zirconium in aluminum at 500 K / ML-r²SCAN / Gibbs energy of GB segregation: -0.5 eV